Predictions of a model fitted to DFT for known or invented materials.

We ran ML-r2SCAN+U and HSE06 on NiBa2F6 (P-31m, trigonal) and found that its static dielectric constant is 9.9.

We ran ML-r2SCAN on Mg3InGaO6 (R3m, rhombohedral) and found that its static dielectric constant is 8.3.

When FrTlBr4 (Fdd2, orthorhombic) is calculated with ML-r2SCAN and r2SCAN+rVV10, the static dielectric constant is 6.7.

When Rb2PaS3 (C2/m, monoclinic) is calculated with ML-r2SCAN and r2SCAN+rVV10, the static dielectric constant is 10.1.

When BeZn2Te3 (Fdd2) is calculated with ML-r2SCAN, the static dielectric constant is 9.8.

When NaCa3SrScSi4O14 (P1, triclinic) is calculated with ML-r2SCAN+U, with HSE06's ε∞, the static dielectric constant is 10.5.

When Hf9Ge2Sn5O32 (P2, monoclinic) is calculated with ML-r2SCAN, the static dielectric constant is 17.0.

When Rb2CdO2 (Pbcn, orthorhombic) is calculated with ML-r2SCAN, the static dielectric constant is 10.1.

When BaLaGaSiO6 (Pmc21, orthorhombic) is calculated with ML-r2SCAN, the static dielectric constant is 19.8.

When AgNbO4 (P2/c, monoclinic) is calculated with ML-r2SCAN, the static dielectric constant is 29.9.

When Hf4CrMo3O20 (P-421m) is calculated with ML-r2SCANh, the static dielectric constant is 14.1.

We ran ML-r2SCAN and r2SCAN+rVV10 on ordered Mg0.5Cd0.5Se0.8S0.2 (P21, monoclinic) and found that its static dielectric constant is 7.9.

When BaPb2F6 (P-3m1, trigonal) is calculated with ML-r2SCAN+U and HSE06, the static dielectric constant is 32.5.

When CsPdUS3 (Cmcm, orthorhombic) is calculated with ML-r2SCAN and r2SCAN+rVV10, the static dielectric constant is 14.4.

We ran ML-r2SCANh on Li2ZnSiTe4 (I-4, tetragonal) and found that its static dielectric constant is 8.2.

When LuAl(BO3)2 (C2, monoclinic) is calculated with ML-r2SCAN, the static dielectric constant is 8.8.

When ordered CuGa0.875Al0.125O2 (C2/m, monoclinic) is calculated with ML-r2SCAN and r2SCAN+rVV10, the static dielectric constant is 9.9.

We ran ML-HSE06+D3 on Rb2GeRh3S6 (C2/c, monoclinic) and found that its static dielectric constant is 11.6.

We ran ML-HSEsol on AcLa3Be3O9 (Amm2) and found that its static dielectric constant is 30.3.

We ran ML-r2SCAN on AgLi3Zn2F8 (Pmma) and found that its static dielectric constant is 9.5.

When Dy2W3O12 (dysprosium(III) tungstate) (C2/c, monoclinic) is calculated with ML-r2SCAN, the static dielectric constant is 11.5.

We ran ML-r2SCAN on La(SeO3)F (P-1, triclinic) and found that its static dielectric constant is 10.2.

When Ca3Al2As4 (Pnma) is calculated with ML-r2SCAN and r2SCAN+rVV10, the static dielectric constant is 16.3.

When LiLa2OsO6 (P21/c, monoclinic) is calculated with ML-r2SCAN, the static dielectric constant is 22.8.